Surrogate-model predictions

Co₂Si(100) deposited on BaAg₅(101̄0) / ML-predicted r2SCAN+rVV10 / work of separation (WoS) 2.51 J/m²
Pm-3m Fe4N(111) on P6/mmm TaB2(0001) / ML-predicted r2SCAN+rVV10 / work of separation (WoS) 5.13 J/m²
PdTe₂(0001) deposited on Na₃Sb(0001) / ML-predicted r2SCAN+rVV10 (remark: this method failed a lab check: work of separation) / work of separation (WoS) 0.57 J/m²
HfGe₂(001) deposited on WSi₂(001) / ML-predicted r2SCAN+rVV10 / work of separation (WoS) 2.55 J/m²
Fm-3m YH2(110) on R-3c InF3(0001) / ML-predicted r2SCAN+rVV10 (remark: this method failed a lab check: work of separation) / work of separation (WoS) 2.19 J/m²
PdTe(101̄1) deposited on MoO₃(100) / ML-predicted r2SCAN+rVV10 (remark: this method failed a lab check: work of separation) / work of separation (WoS) 0.41 J/m²
SrNb₄O₆(001) deposited on PbS(100) / ML-predicted r2SCAN+rVV10 (remark: this method failed a lab check: work of separation) / work of separation (WoS) 1.21 J/m²
NbB₂(101̄1) deposited on GeSe(100) / ML-predicted r2SCAN+rVV10 (remark: this method failed a lab check: work of separation) / work of separation (WoS) 0.92 J/m²
ZrRu(100) deposited on Bi₂MgO₆(110) / ML-predicted r2SCAN+rVV10 (remark: this method failed a lab check: work of separation) / work of separation (WoS) 8.95 J/m²
PaN(111) deposited on NiSi₃P₄(102) / ML-predicted r2SCAN+rVV10 (remark: this method failed a lab check: work of separation) / work of separation (WoS) 2.84 J/m²
TiTe₂(0001) deposited on ScPt(110) / ML-predicted r2SCAN+rVV10 / work of separation (WoS) 1.38 J/m²
NdCd(110) deposited on WSi₂(110) / ML-predicted r2SCAN+rVV10 / work of separation (WoS) 2.78 J/m²